Estimates, from a fitted model

For each compound: ML-estimated lattice constant a [Angstrom]; ML-estimated bulk modulus [GPa]; ML-estimated volume per atom V₀ [Å³]
Ta0.98Ti0.02O [Fm-3m] | 5.120 286 11.23
cubic SbFe [Pm-3m] | 3.998 87 17.66